Estimated by a model fitted to DFT

When cubic K(100) on top of rhombohedral BaTiF₆(101̄0) is calculated with surrogate r2SCAN+rVV10 (remark: this method failed a lab check: work of separation), the work of separation is 0.81 J/m².
When tetragonal Mo₅Ge₃(100) on top of cubic YbHg(100) is calculated with surrogate r2SCAN+rVV10, the work of separation is 2.46 J/m².
When hexagonal Zn(101̄0) on top of hexagonal NbSi₂(101̄1) is calculated with surrogate r2SCAN+rVV10, the work of separation is 2.35 J/m².
We ran surrogate r2SCAN+rVV10 on orthorhombic Ti₃B₄(001) on top of tetragonal ZrAl₃(001) and found that its work of separation is 2.78 J/m².
When Ru(0001) bonded to LaGaO₃(010) is calculated with surrogate r2SCAN+rVV10 (remark: this method failed a lab check: a work of adhesion's change between two substrates), the work of separation is 2.24 J/m².
When cubic LaRu₂(100) on top of cubic Ni(100) is calculated with surrogate r2SCAN+rVV10, the work of separation is 3.77 J/m².
When cubic CsCl(110) on top of cubic Mg₂Sn(110) is calculated with surrogate r2SCAN+rVV10, the work of separation is 0.4 J/m².
When cubic Ca₂Nb₂O₇(110) on top of trigonal CaZn₂As₂(0001) is calculated with surrogate r2SCAN+rVV10, the work of separation is 0.6 J/m².